Estimates, from a fitted model

# ML-estimated melting point [kelvins]; ML-estimated Debye characteristic temperature [K]; ML-estimated formation enthalpy [eV atom⁻¹]
Al3Tl3HF13, 784 270 -3.05
Cd3As, 719 170 -0.06
FeI3, 619 120 -0.30
SrLu2S4, 1998 280 -2.36
As2Be, 1299 420 -0.25
SiBiF7, 642 270 -2.89
TlCuF3, 893 240 -1.86
OBr4, 265 120 -0.12
Zr4Rh2O3, 2115 340 -2.18
CoTe, 1293 270 -0.20
Mo2Sn, 1899 370 0.06
AlCl9C3 (P4_2/n, no. 86), 308 160 -0.68
ordered Si0.125Ge0.875Se2, 911 190 -0.37
BaK2Mg(SbS4)2, 954 210 -1.08
BeSnAs2, 1218 350 -0.19
Lu26Hg9Ru8, 1434 200 -0.51
RhBe12, 1784 910 -0.16
Eu8Se7, 2065 230 -2.28
LiLu3TlI3O4, 1488 190 -2.59
Hf5Pb3, 1856 180 -0.36
Ag8Ga, 1055 210 -0.02
Si0.9Sn0.1S2, 1160 270 -0.79
Li5BeI3Cl4, 701 200 -1.69
AlSe, 1375 240 -0.98